Estimates, from a fitted model

Columns: ML-estimated Debye temperature θ_D [K]; ML-estimated thermal conductivity [W/(m K)]; ML-estimated bulk modulus [gigapascals]; ML-estimated volume per atom V₀ [Å³/atom]
Pb₀.₅Bi₀.₅Ti₀.₇₄Co₀.₂₆O₃ is 330, 1.3, 88, 12.8
intermetallic YbFe₄Ag is 288, 13, 109, 15.3
gold silicide Au₀.₄Si₀.₆ is 286, 29, 124, 17.3
intermetallic Al₀.₄In₀.₆ is 182, 100, 53, 22
Sr₂CdSbAs is 225, 0.9, 40.7, 31
Li11Dy3AgSb7 is 285, 1.7, 44.3, 21
lithium palladium silicide Li₂Pd₃Si is 270, 36, 116, 13.5
Ag₀.₃VSe₁.₉S₀.₁ is 220, 1.1, 68, 20
intermetallic Yb₀.₇Mg₀.₃Al₃ [Pm-3m] is 396, 27, 73, 19.3
SmGeAu is 261, 2.1, 96, 21
intermetallic GaCrNi₁.₂₅V₀.₇₅ is 390, 5.7, 169, 12.5
barium zirconium cobalt oxide Ba₂ZrCoO₆ is 449, 3.6, 142, 13.6
CsZrSeN is 208, 1.9, 49.0, 25
lithium copper hafnium oxide LiCu₃Hf₄O₁₂ is 440, 3.0, 166, 10.9
MnZn3Cu2 is 328, 36, 100, 13.5
strontium gallium aluminum germanide SrGa₀.₇₂Al₀.₂₈Ge is 274, 11, 51, 25
LaCu₀.₄Te₀.₄S₁.₆ is 274, 1.2, 65, 24
cesium gallium tin telluride Cs₂Ga₂SnTe₆ is 133, 0.56, 14.7, 38
TmTeP is 257, 1.9, 67, 24
holmium samarium telluride Ho₆SmTe₂ is 189, 6.4, 53, 29
TbHg3 is 143, 21, 69, 23
intermetallic YbCu₂.₈₆Rh₉.₁₄ is 355, 33, 196, 14.2
ytterbium aluminum boride YbAl₃B₂ is 479, 23, 112, 14.2
Cs4Ti5O12 is 314, 1.8, 55, 17.5